Surrogate-model predictions

ML-HSE06 gives Na on the Zr site next to a Na_i interstitial in monoclinic ZrO2 (remark: shallow levels aren't counted) a 0/-2 level relative to the VBM of 1.41 eV. ML-predicted HSE06 gives P on the N sublattice as a nearest neighbour of one Y atom in place of a host Ga atom in wurtzite GaN (remark: shallow levels aren't counted) a transition level above valence band (+4/+1) of 0.13 eV.